Learned estimates of DFT results:

[ML-r2SCAN+rVV10 with HSE06 band edges] SrMoO4 (001) [I41/a]/LaAlO3 (100) [Pm-3m] heterostructure, coincidence cell 2: valence band step from the substrate to the film = -1.66 eV
[ML-r2SCAN meta-GGA] LiMnTe2 (P-3m1): shear elastic modulus = 18.9 GPa
[ML-r2SCAN on a learned potential's paths] Fe3TaC (Pm-3m), C vacancy migration, path: the easiest: migration energy = 3.20 eV
[ML-r2SCAN+U] BaMnNpO5 (C2/c): average electron effective mass = 3.2 mₑ
[ML-r2SCAN with hybrid band edges] InP covered by amorphous SiO1.45N0.36 (remark: a learned potential made the glass; this method failed a lab check): conduction-edge offset (insulator relative to the semiconductor) = 4.09 eV
[ML-r2SCAN+rVV10] Ba5SSe4 (Immm) (remark: without LO-TO splitting): highest optical phonon frequency at Γ = 179 1/cm
[ML-r2SCAN meta-GGA] rhenium in copper at 700 K: free energy of grain boundary segregation = -0.26 eV
[ML-r2SCAN+rVV10] Ag2CdGeS4 (P-3c1), neutral S vacancy, S-rich: ΔEf = 1.64 eV
[ML-r2SCAN meta-GGA] (112)-oriented Rh3Zn2In surface (P4/mmm): surface energy = 1.77 J/m²
[ML-r2SCAN+rVV10] HgGa2I8 (I-42d), T/K = 300: lattice thermal conductivity κ_pure of isotopically pure material = 0.240 W/mK
[ML-r2SCAN meta-GGA] DyGaO3 (Fddd) (remark: without LO-TO splitting): highest optical phonon frequency at Γ = 727 1/cm
[ML-r2SCAN meta-GGA] Ga21Co32Sn16B3 (P-6): formation energy from the elements = -0.04 eV/atom